# Neural-network predictions for real and hypothetical materials (not first-principles results)

[ML-r²SCAN with HSE06's shift] glassy Si26.8Y12.6O36.3N24.2 (remark: a learned potential made the glass; this method failed a lab check): predicted optical band gap Eg from the Tauc plot = 4.7 eV
[ML-r²SCAN] ZrCuGe (zirconium copper germanide) (Pnma, orthorhombic), (101) face: F adsorption energy (r2SCAN) = -2.4 eV
[ML-r²SCAN] Er2TeO6 (P212121, orthorhombic) (remark: without LO-TO splitting): highest optical phonon frequency at Γ = 767 cm⁻¹
[ML-r²SCAN+rVV10] Mn3Si2Te6 (P-31c): effective hole mass = 0.6 m0
[ML-r²SCAN] Rh2CuSi (rhodium copper silicide) (Fm-3m, cubic) (remark: without LO-TO splitting): highest optical phonon frequency at Γ = 300 cm⁻¹
[ML-r²SCAN] Mn2TlBiB6Pt2 (Cc, monoclinic), (10-1) face: work function Φ = 4.3 eV
[ML-r²SCAN] BiTlS3 (P21/m): r2SCAN-calculated ε_inf = 10
[ML-r²SCAN] AgSi2Sb3 (Immm, orthorhombic), (110) face: work function Φ = 4.5 eV
[an ML model of a dielectric-dependent hybrid with spin–orbit coupling] SrSnO3/LaLuO3 heterostructure on Ba0.5Pb0.5Zr0.5Sn0.5O3(001) (remark: this method failed a lab check): valence band offset Ev(SrSnO3) − Ev(LaLuO3) = -0.9 eV
[ML-r²SCAN+rVV10] Pmmn RuB2(100) on Fd-3m Si(100) (remark: this method failed a lab check): work per unit area to separate the interface into two free surfaces = 2.9 J/m^2
[ML-r²SCAN+rVV10] Li2Pt(OH)6 homobilayer (remark: this method failed a lab check): energy per unit area required to separate the layers = 0.72 J/m^2
[ML-r²SCAN+rVV10 with HSE06 band edges] CaNb2O6(100) on a CdCN2(01-12) substrate: valence band offset Ev(CaNb2O6) − Ev(CdCN2) = -1.3 eV
[ML-r²SCAN] HgRuF6 (mercury ruthenium fluoride) (Pm, monoclinic), (13-1) face: VBM depth below vacuum = 7.3 eV
[ML-r²SCAN+rVV10] glassy Se-P-Ga (22 at.% P and 6 at.% Ga, balance Se) (remark: a learned potential made the glass): volumetric mass density = 4.0 g/cm^3
[ML-r²SCAN] HoTaN2 (R-3m), neutral N vacancy, N-rich: formation energy = 3.3 eV
[ML-r²SCAN] largely disordered NiBi on amorphous Al2O3 (remark: a learned potential made the glass): work of separation with slabs frozen at the interface geometry = 0.2 J/m^2